# Properties predicted by machine learning for real and hypothetical materials

hexagonal NbN(10-10) on top of tetragonal ThOS(001)
functional: ML-r2SCAN+rVV10 with HSE06 band edges
remark: this method failed a lab check
E_c − E_F at the interface: 0.6 eV

fcc Ag(111) on top of cubic GaSb(110)
functional: ML-r2SCAN+rVV10 with HSE06 band edges
remark: this method failed a lab check
E_c − E_F at the interface: 0.5 eV